ML estimates for real and hypothetical materials (not simulated directly):

Task: estimate the ML-r2SCAN with HSE06 band edges result for the SiGe (001)/YPb₃ interface (remark: this method failed a lab check).
Answer: barrier height ΦBn 0.35 eV

Q: What does ML-DFT-r2SCAN give for Sr₆ZnAs₅ in Immm?
A: The G is 23.5 GPa.

Task: estimate the ML-DFT-r2SCAN result for the interchange of one Tb atom and one Sn atom in cubic Tb2Sn2O7 (terbium stannate) in Fd-3m (charge: 0).
Answer: swap energy ΔE_swap for two nearby atoms 3.03 eV

Q: What does ML-DFT-HSE06 give for Dy₃Si₂O₆Cl₅ in C2/m (remark: 4f levels left out)?
A: The predicted E_gap is 6.33 eV.

Task: estimate the ML-DFT-r2SCAN result for Rb₆Li₆Mg₂Zr₃Se₂S₁₂ in C2/m.
Answer: mh 1.12 m0

Task: estimate the ML-r2SCAN+rVV10 result for tetragonal LiOH (001) with a rhombohedral LaCuO₃ (11-20) overlayer (remark: this method failed a lab check).
Answer: work of separation (WoS) 0.47 J/m^2

Q: What does ML-r2SCAN with HSE06 band edges give for Mg on Al's site in InAl7As8 in F-43m (remark: further charges may be stable)?
A: The acceptor level (0/1−) above Ev is 0.09 eV.

Q: What does ML-DFT-r2SCAN give for AgGa₂AsO₆ in C2/c?
A: The effective mass of electrons is 0.36 m0.

Q: What does ML-DFT-r2SCAN give for La4Co2Au in Cc?
A: The predicted E_gap is 0.00 eV.

Q: What does ML-DFT-r2SCAN give for B solute in Au at 650 K?
A: The Gibbs energy of GB segregation is -0.23 eV.

Task: estimate the ML-r2SCAN+rVV10 result for amorphous Ti58Si42 oxynitride with 38% N (remark: a learned potential made the glass).
Answer: formation energy E_f -2.40 eV/atom

Q: What does ML-r2SCAN+rVV10 give for amorphous Sc17Te75Se8 (remark: a learned potential made the glass)?
A: The Young's modulus E is 23.2 GPa.

Q: What does ML-r2SCAN+rVV10 give for Bi₂Te₃ monolayer supported on As (0001)?
A: The ideal work of separation (unrelaxed) is 0.28 J/m^2.

Q: What does ML-DFT-r2SCAN give for the (001) surface of Hf4TaMo5 in P4/mmm?
A: The surface energy per unit area is 2.09 J/m^2.

Q: What does ML-r2SCAN+rVV10 with HSE06 band edges give for trigonal MgCl₂ (0001) grown on loellingite FeAs₂ (010)?
A: The VBO (MgCl₂ relative to FeAs₂) is -3.26 eV.

Q: What does ML-DFT-r2SCAN give for KP in P2₁2₁2₁?
A: The ε∞ is 5.65.

Q: What does ML-DFT-r2SCAN give for a (010)-oriented YIrSi₂ surface in Immm?
A: The E_ads(H) from r2SCAN is -0.69 eV.

Q: What does ML-DFT-r2SCAN give for TiZn₃ in I4/mmm?
A: The αV/3 at room temperature is 14.7 10⁻⁶/K.

Q: What does an ML model of a dielectric-dependent hybrid + spin-orbit coupling give for the NaTaO₃/KNb₀.₅Ta₀.₅O₃ heterojunction, coherently strained to (001)-oriented LaAlO₃ (remark: this method failed a lab check)?
A: The VBO (NaTaO₃ relative to KTa₀.₅Nb₀.₅O₃) is -0.27 eV.

Q: What does ML-DFT-r2SCAN give for Hf₂V₂C₃ in C2/m?
A: The G is 149 GPa.

Task: estimate the ML-r2SCAN+rVV10 result for melt-quenched amorphous 56.8MgO-26.2TiO₂-9.3Al₂O₃-7.7ZrO₂ (mol%) (remark: a learned potential made the glass).
Answer: formation energy E_f -3.16 eV/atom

Task: estimate the ML-r2SCAN with hybrid band edges result for an amorphous Sc₀.₆Si₀.₄O₁.₇/4H-SiC stack (remark: a learned potential made the glass; this method failed a lab check).
Answer: ΔEc (Sc₀.₆Si₀.₄O₁.₇ minus 4H-SiC) 1.55 eV

Task: estimate the ML-r2SCAN+rVV10 result for a (10-4)-oriented Sb₄(Ge₂S₆)₃ surface in P2₁/c (from the bulk band edges).
Answer: valence band maximum below the vacuum level 6.20 eV

Task: estimate the ML-DFT-r2SCAN result for CsClF6 in R-3m.
Answer: mh 8.2 m0